Task: estimate the ML-r2SCAN meta-GGA result for v_{Mo}^{0} in MoHf3O8 (P1) (Mo-rich).
Answer: E_form 5.1 eV

Q: What does ML-r²SCAN+rVV10 give for v_{S}^{0} in wurtzite-stannite MgCu2SiS4 (S-rich)?
A: The E_form is 3.3 eV.

Task: estimate the ML-HSE06 hybrid DFT result for v_{Te}^{0} in Pr2Tl2Te4PtS2 (C2/m) (Te-rich).
Answer: E_form 1.0 eV

Q: What does ML-r2SCAN meta-GGA give for v_{N}^{0} in Ta3GaN6 (R-3) (N-rich)?
A: The E_form is 2.5 eV.

Q: What does ML-r2SCAN meta-GGA give for v_{C}^{0} in AgMo6C (Amm2) (C-rich)?
A: The E_form is 1.6 eV.

Q: What does ML-r2SCAN meta-GGA give for v_{O}^{0} in strontium metasilicate (C2/c) (O-rich)?
A: The E_form is 5.8 eV.

Q: What does ML-r2SCAN meta-GGA give for v_{O}^{0} in Al15CoMg8O32 (R-3m) (O-rich)?
A: The E_form is 6.3 eV.

Task: estimate the ML-r²SCAN+rVV10 result for a neutral Zr vacancy in Zr2IrPd3 (P6/mmm) (Zr-rich).
Answer: E_form 2.9 eV

Task: estimate the ML-r²SCAN+U result for v_{O}^{0} in dinickel orthosilicate (Pnma) (O-rich).
Answer: E_form 5.6 eV

Task: estimate the ML-r2SCAN meta-GGA result for v_{Ni}^{0} in Pd3NiY4 (Pm) (Ni-rich).
Answer: E_form 1.1 eV

Task: estimate the ML-r²SCAN+rVV10 result for v_{Ga}^{0} in Ga7Cs2Te (R-3m) (Ga-rich).
Answer: E_form 0.7 eV

Task: estimate the ML-r²SCAN+rVV10 result for v_{Cr}^{0} in CrBa2S4 (P21/m) (Cr-rich).
Answer: E_form 4.2 eV

Task: estimate the ML-r2SCAN meta-GGA result for v_{As}^{0} in BeSeAsGa (Cc) (As-rich).
Answer: E_form 3.6 eV

Task: estimate the ML-r2SCAN meta-GGA result for v_{La}^{0} in La5Ge2As (I4/mcm) (La-rich).
Answer: E_form 1.2 eV

Q: What does ML-r2SCAN meta-GGA give for v_{H}^{0} in cubic CsMgPO4·6H2O (H-rich)?
A: The E_form is 2.6 eV.

Task: estimate the ML-r2SCAN meta-GGA result for v_{Pt}^{0} in PtMoSi (Pnma) (Pt-rich).
Answer: E_form 1.8 eV

Q: What does ML-r2SCAN meta-GGA give for a neutral O vacancy in Na2BiNbO6 (P21/c) (O-rich)?
A: The E_form is 1.5 eV.

Q: What does ML-r2SCAN meta-GGA give for v_{O}^{0} in gallium antimonate (Cmmm) (O-rich)?
A: The E_form is 3.7 eV.

Q: What does ML-r2SCAN meta-GGA give for a neutral Rb vacancy in RbNbSe3 (Cmc21) (Rb-rich)?
A: The E_form is 3.5 eV.

Q: What does ML-r2SCAN meta-GGA give for a neutral Co vacancy in CoNiGa2 (P4/mmm) (Co-rich)?
A: The E_form is 0.2 eV.

Q: What does ML-r2SCAN meta-GGA give for v_{K}^{0} in ScKO (I4/mmm) (K-rich)?
A: The E_form is 1.0 eV.

Q: What does ML-r²SCAN+rVV10 give for v_{Tl}^{0} in CuTlSbTe7 (P4/mcc) (Tl-rich)?
A: The E_form is 0.9 eV.

Task: estimate the ML-r2SCAN meta-GGA result for v_{Ti}^{0} in InTi3 (Cmcm) (Ti-rich).
Answer: E_form 1.9 eV

Task: estimate the ML-r2SCAN meta-GGA result for a neutral O vacancy in Gd2Si2O7 (P41212) (O-rich).
Answer: E_form 5.9 eV